Rough figures, taken from calculations and perturbed at random.

The predicted change in the band discontinuities ΔE$_{v}$ and ΔE$_{c}$ (In$_{0.25}$Ga$_{0.75}$As minus GaAs) for substitutional Fe on the Ga or In site at the In$_{0.25}$Ga$_{0.75}$As/GaAs(001) heterointerface (1.56×10¹⁴ cm⁻²), using approximate r2SCAN, is about 0.01 eV.
With exchange and correlation described by approximate HSE06, the E$_{c}$(In$_{0.5}$Ga$_{0.5}$P) - E$_{c}$(GaAs) for the In$_{0.5}$Ga$_{0.5}$P/GaAs(001) interface is about 0.2 eV.
For reference, the approximate HSE06 binding energy of the complex (neutral defects, energy cost of separating the pair) for the P–N complex (P$_{Si}$–N$_{C}$) in 3C-SiC is about -0.8 eV.
Within the approximate r2SCAN approximation, the relative energy E$_{rel}$ at the gallium site in the 1st atomic plane of In$_{0.5}$Ga$_{0.5}$P (main interface site taken as zero) for Sn in place of Ga or In at the interface of In0.5Ga0.5P on GaAs(001) (1.56×10¹⁴ per cm²) takes the value about 0.1 eV.
Our approximate r2SCAN+rVV10 with HSE06 band edges estimate of the barrier height Φ$_{Bp}$ for single-layer WS$_{2}$ in contact with NbC (100) (remark: this method failed a lab check: a barrier's change between two contacts, against spectra) is about 2.19 eV.
Checked the approximate r2SCAN E$_{seg}$ (from bulk Si) for Li_i at the GaP/Si(001) heterointerface (1.69×10¹⁴ cm⁻²) and got 0.0 eV.
The value we adopt for the approximate r2SCAN (VASP, relaxed) change in electron barrier height (ΔΦ$_{B}$,n) of an amorphous Ti$_{0.50}$Si$_{0.50}$ contact on Si (sample 6) with Ga in place of the Si atom at site 1 in the film (adjacent to 2 Ti and 4 Si) is about 0.10 eV.
